| Formula | Space group | Theory | Bulk modulus [GPa] |
|---|---|---|---|
| CoZn2In | No. 47 | ML-PBEsol | 109 |
| Hf3Ni4Be7Si | No. 225 | ML-r2SCAN | 164 |
| CoSb2Se4 | No. 12 | ML-r²SCAN+rVV10 | 32.0 |
| Rb2BiAsS4 | P-1 | ML-r²SCAN+rVV10 | 19.8 |
| Ni3(AsO4)2 | No. 14 | ML-r²SCAN+U | 115 |
| MgZr3C2 | P63/mmc | ML-r2SCAN | 106 |
| SrBO2(OH) | No. 14 | ML-r2SCAN | 73 |
| Zr2N2Se | Immm | ML-r2SCAN | 126 |
| Fe5CoGeP2 | No. 6 | ML-r2SCAN | 157 |
| CaHfIr2 | No. 65 | ML-r2SCAN | 140 |
| MgSn2F6 | No. 205 | ML-r²SCAN+U | 21.5 |
| Ca[Ga(OH)4]2 | No. 2 | ML-r²SCAN+rVV10 | 46.0 |